These calculated values have been blurred a little, so none is exact

| Compound | Space group | Case | Method | Remark | Result |
|---|---|---|---|---|---|
| alpha-quartz SiO2 | - | vacancy–Zr complex (VSi–ZrSi) | approximate DFT-HSE06 | a lower state of Zr_Si–v_Si(+1) may be missing; Zr_Si–v_Si can rearrange into a lower defect | (+/0) charge transition level above the VBM 1.26 eV |
| monoclinic ZrO2 | - | F–Ti complex (F(i)–Ti(Zr)) | approximate DFT-HSE06 | Ti_Zr–F_i can rearrange into a lower defect | (−/2−) charge transition level above the VBM 3.59 eV |
| beta-Si3N4 | P6_3/m, #176 | H–Si complex (H(i)–Si(N)) | approximate DFT-HSE06 | - | (0/2−) charge transition level above the VBM 4.87 eV |
| wurtzite AlN | P63mc | O on N's site next to Zr on Al's site | approximate DFT-HSE06 | - | binding energy for O(N)^{+} + Zr(Al)^{0} ⇌ (O(N)–Zr(Al))^{+} (positive if bound) 0.6 eV |
| α-Al2O3 | R-3c | Cl on O's site next to interstitial O | approximate DFT-HSE06 | - | binding energy for Cl(O)^{+} + O(i)^{+} ⇌ (Cl(O)–O(i))^{2+} (positive if bound) -0.1 eV |
| wurtzite GaN | - | Ca–C complex (CaGa–CGa) | approximate DFT-HSE06 | - | (+/0) charge transition level above the VBM 0.51 eV |
| InGaZnO4 (indium gallium zinc oxide) | P2/m, #10 | F–Mg complex (F(i)–Mg(Zn)), an ordered alloy | approximate DFT-HSE06 | Mg_Zn–F_i can rearrange into a lower defect | (0/−) charge transition level below the CBM 2.26 eV |
| diamond-cubic Ge | Fd-3m | vacancy of Ge next to a vacancy of Ge | approximate DFT-HSE06 | - | (2−/3−) charge transition level below the CBM 0.18 eV |
| cubic Y2O3 | - | H–H complex (H(i)–H(i)) | approximate DFT-HSE06 | - | binding energy for H(i)^{+} + H(i)^{+} ⇌ (H(i)–H(i))^{2+} (positive if bound) -0.4 eV |
| zinc-blende SiGe | - | vacancy–B complex (VSi–BSi), an ordered alloy | approximate DFT-HSE06 | B_Si–v_Si can rearrange into a lower defect; B_Si(-1) can rearrange into a lower defect | binding energy for B(Si)^{-} + V(Si)^{0} ⇌ (B(Si)–V(Si))^{-} (positive if bound) 1.1 eV |
| LaAlO3 | R-3c | Na migration by the interstitial mechanism, rhombohedral, charge +1 | approximate DFT-r2SCAN | - | 3D migration barrier 1.14 eV |
| zinc-blende GaAs | - | Cu–B complex (CuGa–BGa) | approximate DFT-HSE06 | - | binding energy for neutral pair from neutral constituents (positive if bound) 0.31 eV |
| HfSiO4 | I4_1/amd, #141 | interstitial W (W(i)) diffusion, zircon-type, +2 charge state, unpaired electrons: 2 | approximate DFT-r2SCAN | - | energy barrier for migration along [0 0 1] 0.67 eV |
| monoclinic HfO2 | P2_1/c, #14 | oxygen–hafnium divacancy (VO–VHf) | approximate DFT-HSE06 | the host may rearrange around v_Hf–v_O(+1); the host may rearrange around v_Hf–v_O(0) | (+/0) charge transition level above the VBM 1.64 eV |
| ZrSiO4 | I4_1/amd, #141 | interstitial Sn (Sn(i)) diffusion, zircon-type, +4 charge state | approximate DFT-r2SCAN | In r2SCAN a form with the displaced host atom further from the guest, or the host further rearranged, lies up to 0.6 eV below the lowest compact form | energy barrier for migration along [0 0 1] 0.6 eV |
| HfZrO4 (hafnium zirconium oxide) | Pc, #7 | Ta–La complex (TaHf–LaZr), an ordered alloy | approximate DFT-HSE06 | - | binding energy for La(Zr)^{-} + Ta(Hf)^{0} ⇌ (La(Zr)–Ta(Hf))^{-} (positive if bound) 0.11 eV |
| c-Si | - | Au substitutional (AuSi) | approximate DFT-HSE06 | at or just beyond a band edge in HSE06 | (2+/+) charge transition level above the VBM 0.41 eV |
| β-Ga2O3 | - | Zn–C complex (ZnGa–CO) | approximate DFT-HSE06 | - | binding energy for neutral pair from neutral constituents (positive if bound) 2.27 eV |
| zinc-blende GaP | - | Si–Si complex (SiGa–SiGa) | approximate DFT-HSE06 | - | binding energy for Si(Ga)^{+} + Si(Ga)^{+} + e⁻ ⇌ (Si(Ga)–Si(Ga))^{+} (positive if bound) 0.26 eV |
| cubic BAs | F-43m, #216 | Be–Be complex (BeB–BeB) | approximate DFT-HSE06 | - | (−/2−) charge transition level above the VBM 0.85 eV |
| A-type La2O3 | - | Sr–Si complex (SrLa–SiLa) | approximate DFT-HSE06 | - | binding energy for Si(La)^{+} + Sr(La)^{0} ⇌ (Si(La)–Sr(La))^{+} (positive if bound) 0.44 eV |
| CdTe (cadmium telluride) | F-43m, #216 | interstitial B (B(i)) diffusion, zinc-blende, +3 charge state | approximate DFT-r2SCAN | - | 3D migration barrier 0.51 eV |
| ZB InP | - | O–N complex (OP–NP) | approximate DFT-HSE06 | - | binding energy for Fermi level at the conduction band minimum (positive if bound) 0.53 eV |
| α-SnO | P4/nmm, #129 | vacancy–Ga complex (VSn–GaSn) | approximate DFT-HSE06 | - | binding energy for Ga(Sn)^{+} + V(Sn)^{2-} ⇌ (Ga(Sn)–V(Sn))^{-} (positive if bound) 1.08 eV |
| 4H-SiC | P63mc | Be on Si's site next to O on C's site | approximate DFT-HSE06 | - | binding energy for neutral pair from neutral constituents (positive if bound) 6.38 eV |
| Rh | Fm-3m | Pt migration by the vacancy mechanism, fcc, on Rh's site, paired with a vacancy of Rh | approximate DFT-r2SCAN | - | 3D migration barrier 2.12 eV |
| bixbyite In2O3 | - | H–Al complex (H(i)–Al(In)) | approximate DFT-HSE06 | - | binding energy for neutral pair from neutral constituents (positive if bound) -0.31 eV |
| 2H-WSe2 | P6_3/mmc, #194 | vacancy–Nb complex (VW–NbW) | approximate DFT-HSE06 | - | (0/−) charge transition level below the CBM 1.55 eV |
| zinc-blende GaSb | F-43m | Si on Sb's site next to a vacancy of Ga | approximate DFT-HSE06 | Si_Sb–v_Ga can rearrange into a lower defect | binding energy for neutral pair from neutral constituents (positive if bound) 0.31 eV |
| InGaAs2 (indium gallium arsenide) | P-4m2, #115 | V(As)-mediated Se(As) diffusion, ordered zinc-blende, +2 charge state | approximate DFT-r2SCAN | The guest and the vacancy have formal charges of one sign, so they may repel, and be kept together only by the definition | migration barrier within the (0 0 1) plane 2.48 eV |
| MgO (magnesium oxide) | Fm-3m, #225 | interstitial Mn (Mn(i)) diffusion, rock-salt, +2 charge state, unpaired electrons: 5 | approximate DFT-HSE06 | - | 3D migration barrier 0.97 eV |
| ZnTe (zinc telluride) | F-43m, #216 | interstitial Si (Si(i)) diffusion, zinc-blende, +2 charge state | approximate DFT-r2SCAN | - | 3D migration barrier 0.88 eV |